- Ca2ZnAl6 [C2/m]: ML-r2SCAN Debye temperature from the mean phonon frequency 378 K
- monoclinic Hf6C3N2 [C2/m]: ML-r2SCAN Debye temperature from the mean phonon frequency 638 K
- Sb2GeSe4 [R-3m]: ML-r²SCAN+rVV10 Debye temperature from the mean phonon frequency 202 K
- KInGeTe4 [I-4]: ML-r²SCAN+rVV10 Debye temperature from the mean phonon frequency 205 K
- monoclinic SrAg2TiS4 [C2/c]: ML-r2SCAN Debye temperature from the mean phonon frequency 331 K
- cubic SbTe [Fm-3m]: ML-r²SCAN+rVV10 Debye temperature from the mean phonon frequency 158 K
- orthorhombic SrCa2O3 [Immm]: ML-r²SCAN+rVV10 Debye temperature from the mean phonon frequency 516 K
- monoclinic PbNbF6 [C2/m]: ML-r2SCAN Debye temperature from the mean phonon frequency 426 K